Estimates, from a fitted model

# ML-estimated transverse sound velocity [m/s]; ML-estimated polycrystalline bulk modulus [GPa]; ML-estimated indentation hardness [GPa]; ML-estimated atomic volume Ω [Å³]; ML-estimated formation enthalpy [eV per atom]
Be2O4Sn: 4438 190 13 9.38 -2.58
H1.9F0.1: 1443 1.7 0.52 11.66 -0.05
FeWZr: 2507 190 11 16.29 -0.15
hexagonal Ca2Sb2Zn [P63/mmc]: 2359 43 3.0 28.0 -0.85
NaSe2Tm: 2198 43 1.7 24.9 -1.91
HfSbZr: 2281 110 4.9 22.0 -0.78
AgHgInSe3: 1438 46 1.0 27.5 -0.38
orthorhombic Ag3RbSe5Y2 [Cmcm]: 1940 46 1.4 25.5 -1.27
Ti2Ir0.15C0.85S: 4595 190 6.4 12.93 -1.29
FP2: 2131 12 3.2 19.53 -0.97
Tl0.8Ag0.2InTe2: 1432 25 0.8 32.3 -0.38
AsGaNi2Ti2: 3306 150 7.7 14.39 -0.72
tetragonal Zn0.02Mg0.98CdGe2As4 [I-4]: 2408 65 5.2 24.6 -0.23
CsTl: 1064 13 0.49 44.2 -0.28
Ho0.95Er0.05: 1821 42 0.52 31.1 -0.08
Cu2Hf: 2139 130 3.9 14.97 -0.18
As4CaCdSi2: 2407 61 5.4 23.2 -0.42
Yb2Cu1.85Y0.15O5: 2790 130 7.0 12.33 -2.51
La0.85Tb0.15: 1522 28 0.48 36.3 -0.04
K8Cd15.76Au2.24Sb28: 1548 33 1.4 31.5 -0.23
O8PdZn6: 2842 170 6.9 10.70 -1.52